ML estimates for possibly hypothetical materials (not calculations)

[ML-r2SCAN on a learned potential's paths] monoclinic Ta3Ti4 in C2/m, titanium vacancy (v_Ti) diffusion, path: the easiest: migration barrier E_m = 0.7 eV
[ML-r2SCAN+rVV10] triclinic La6IrF10 in P-1: electron band mass = 5 mₑ
[ML-r2SCAN+rVV10] amorphous As19Na12Te69 (remark: a learned potential made the glass): ρ = 5.4 g/cc
[ML-r2SCAN+rVV10 with HSE06 band edges] hexagonal BeO(11-20)/monoclinic La2Si2O7(001) heterojunction: ΔE_v (BeO relative to La2Si2O7) = -0.2 eV
[ML-HSE06] cubic potassium trifluoromagnesate in Pm-3m, palladium dopant on a magnesium site (remark: further charges may be stable): (0/1-) charge transition level above the VBM = 7.3 eV
[ML-r2SCAN+U] V4Fe8O13 in P-3m1, neutral O vacancy, O-rich: formation enthalpy = 4.6 eV
[ML-r2SCAN+rVV10] ScBi5Se3 in R3: E_form = -0.5 eV atom⁻¹
[ML-r²SCAN] hexagonal Hf6RhBi2 in P-62m: bulk modulus = 125 GPa
[ML-r²SCAN] orthorhombic BaAgGe2 in Pnma, (001) surface: work function φ = 3.1 eV
[ML-r²SCAN] cubic TiRe2O6 in Fm-3m: predicted energy gap = 0.0 eV
[ML-r²SCAN] orthorhombic Rb2NiTeO5 in Cmcm: E_form = -1.4 eV atom⁻¹
[ML-r²SCAN] hexagonal CaTh3N4 in P63/mmc, neutral missing nitrogen atom, N-rich: formation enthalpy = 4.1 eV